Machine-learning estimates, not calculations

Within ML-predicted r²SCAN+rVV10, hexagonal molybdenum monocarbide (10-10) deposited on orthorhombic Rb2PtS2 (011) (remark: this method failed a lab check: work of separation) is found to have an ideal work of separation of 0.65 J/m2.
hexagonal AuSn (10-10) deposited on bcc lithium (100) was studied in ML-predicted r²SCAN+rVV10, where its ideal work of separation equals 2.05 J/m2.
Within ML-predicted r²SCAN+rVV10, Ag(001) on N-ended TaN(11−21) (ε-TaN structure) (remark: this method has passed no lab check, and failed one on pairs that react) is found to have an ideal work of separation of 1.68 J/m2.
hexagonal yttrium diboride (11-20) deposited on orthorhombic magnesium orthosilicate (100) was studied in ML-predicted r²SCAN+rVV10 (remark: this method failed a lab check: work of separation), where its ideal work of separation equals 1.95 J/m2.
Within ML-predicted r²SCAN+rVV10, orthorhombic copper germanide (001) deposited on hexagonal tantalum diboride (10-11) is found to have an ideal work of separation of 2.59 J/m2.
Within ML-predicted r²SCAN+rVV10, P63/mmc Nb2AlC(0001) on Pm-3m Cu3Au(100) is found to have an ideal work of separation of 4.55 J/m2.
Cmcm NiB(111) on Fm-3m Pd(111) was studied in ML-predicted r²SCAN+rVV10, where its ideal work of separation equals 4.11 J/m2.
Within ML-predicted r²SCAN+rVV10, orthorhombic silver selenate (011) deposited on cubic rubidium hydride (110) is found to have an ideal work of separation of 1.5 J/m2.
I4/mmm NbGa3(001) on Fm-3m Th(100) was studied in ML-predicted r²SCAN+rVV10, where its ideal work of separation equals 2.66 J/m2.
P6/mmm YGa2(0001) on Fm-3m Co2MnSn(100) was studied in ML-predicted r²SCAN+rVV10, where its ideal work of separation equals 3.68 J/m2.
cubic LaRh2 (111) deposited on hexagonal aluminum nitride (0001)B was studied in ML-predicted r²SCAN+rVV10 (remark: this method failed a lab check: work of separation), where its ideal work of separation equals 2.64 J/m2.
tetragonal magnesium fluoride (100) deposited on rhombohedral SmSI (0001) was studied in ML-predicted r²SCAN+rVV10, where its ideal work of separation equals 0.18 J/m2.
orthorhombic strontium hafnate (010) deposited on tetragonal bismuth oxyselenide (103) was studied in ML-predicted r²SCAN+rVV10, where its ideal work of separation equals 1.19 J/m2.
Within ML-predicted r²SCAN+rVV10, Fm-3m TaN(100) on I4/mmm SrO2(001) (remark: this method failed a lab check: work of separation) is found to have an ideal work of separation of 2.27 J/m2.
trigonal silver subfluoride (10-10) deposited on orthorhombic platinum tetrafluoride (010) was studied in ML-predicted r²SCAN+rVV10 (remark: this method failed a lab check: work of separation), where its ideal work of separation equals 1.24 J/m2.
Pnma ZrGe(001) on P63/mcm Sc5Ge3(0001) was studied in ML-predicted r²SCAN+rVV10, where its ideal work of separation equals 2.47 J/m2.
trigonal silicon ditelluride (0001) deposited on tetragonal tungsten disilicide (101) was studied in ML-predicted r²SCAN+rVV10, where its ideal work of separation equals 1.11 J/m2.
tetragonal cadmium tin arsenide (100) deposited on tetragonal AgLaOS (001) was studied in ML-predicted r²SCAN+rVV10, where its ideal work of separation equals 0.83 J/m2.
anti-ThCr2Si2-type Gd2BiO2 (001) deposited on fluorite-type nickel disilicide (110) was studied in ML-predicted r²SCAN+rVV10, where its ideal work of separation equals 2.34 J/m2.
Within ML-predicted r²SCAN+rVV10, monoclinic niobium diarsenide (20-1) deposited on hexagonal PtSb (10-10) is found to have an ideal work of separation of 1.23 J/m2.
P6/mmm SrAg5(11-21) on R-3 ZnSnF6(01-12) was studied in ML-predicted r²SCAN+rVV10 (remark: this method failed a lab check: work of separation), where its ideal work of separation equals 0.97 J/m2.
fcc platinum (111) deposited on rhombohedral yttrium oxyfluoride (0001) was studied in ML-predicted r²SCAN+rVV10 (remark: this method failed a lab check: work of separation), where its ideal work of separation equals 0.56 J/m2.
Within ML-predicted r²SCAN+rVV10, cubic BaMoO3 (100) deposited on C15 NdPt2 (100) is found to have an ideal work of separation of 2.57 J/m2.
Within ML-predicted r²SCAN+rVV10, fcc thorium (100) deposited on cubic iridium (100) is found to have an ideal work of separation of 5.07 J/m2.
cubic magnesium sulfide (100) deposited on orthorhombic Sr3As4 (110) was studied in ML-predicted r²SCAN+rVV10, where its ideal work of separation equals 0.43 J/m2.
silver (111)/Li-terminated lithium aluminate (101) (γ-LiAlO2 type) was studied in ML-predicted r²SCAN+rVV10 (remark: this method failed a lab check: a work of adhesion's change between two substrates), where its ideal work of separation equals 0.52 J/m2.
ε-Cu15Si4 (100) deposited on cubic FeNi3 (100) was studied in ML-predicted r²SCAN+rVV10, where its ideal work of separation equals 4.09 J/m2.
monoclinic Ta2Te3 (20-1) deposited on orthorhombic hafnium disilicide (010) was studied in ML-predicted r²SCAN+rVV10, where its ideal work of separation equals 1.31 J/m2.
Fd-3m PrMg2(111) on P6/mmm VB2(10-11) was studied in ML-predicted r²SCAN+rVV10, where its ideal work of separation equals 2.79 J/m2.
cubic cadmium selenide (110) deposited on rhombohedral gallium oxide (0001) was studied in ML-predicted r²SCAN+rVV10, where its ideal work of separation equals 0.71 J/m2.
Within ML-predicted r²SCAN+rVV10, L12 VIr3 (100) deposited on hexagonal nickel antimonide (10-10) is found to have an ideal work of separation of 3.2 J/m2.
tetragonal tin (100) deposited on fcc palladium (111) was studied in ML-predicted r²SCAN+rVV10, where its ideal work of separation equals 3.23 J/m2.